At the ML-r2SCAN on a learned potential's paths level, I migration by the vacancy mechanism in Sr(OH)I in Pnma (charge: 2, path: the easiest) shows a migration barrier of 0.60 eV.
According to ML-r2SCAN with HSE06 band edges, Mn on Ir's site in Sr2MgIrO6 in I4/m (in the growth that favours it most) (remark: further charges may be stable) has a defect formation enthalpy with the Fermi energy at midgap of 1.12 eV.
According to ML-r2SCAN+rVV10 with HSE06 band edges, BaTe(100) with a monoclinic MoO2(010) overlayer (remark: this method failed a lab check) has an n-type barrier height of 1.64 eV.
At the ML model of a dielectric-dependent hybrid + SOC level, the junction between Sr0.5Ca0.5TiO3 and LaLuO3 on a (001) KTa0.75Nb0.25O3 substrate (remark: this method failed a lab check) shows an electron barrier from Sr0.5Ca0.5TiO3 into LaLuO3 of 3.29 eV.
At the ML-DFT-HSE06 level, BaCaGe2O6 in P4/mmm shows a ΔEf of -2.18 eV per atom.
According to ML-DFT-HSE06, RbNbO3 in P-31c has an estimated energy band gap of 5.00 eV.
According to ML-r2SCAN+rVV10, Ce3Th6Bi6Te2O in P-3m1 has a shear modulus of 34.7 GPa.
According to an ML model of a dielectric-dependent hybrid + SOC, KTa0.5Sb0.5O3/SrSnO3 on LSAT(001) (remark: this method failed a lab check) has a hole barrier from KTa0.5Sb0.5O3 into SrSnO3 of -0.03 eV.
According to ML-r2SCAN+rVV10, amorphous Ge28Er11Se61 (remark: a learned potential made the glass) has an elastic modulus of 24.3 GPa.
At the ML-G0W0 with spin-orbit coupling level, Na3GaO3 in C2/m shows an estimated energy band gap of 5.42 eV.
According to ML-DFT-r2SCAN, RbNaCeF6 in P-31c (remark: without LO-TO splitting) has an ω_max(Γ) of 499 cm⁻¹.
According to ML-r2SCAN+rVV10, HgAl2Te4 in I-42m has a bulk elastic modulus of 33.9 GPa.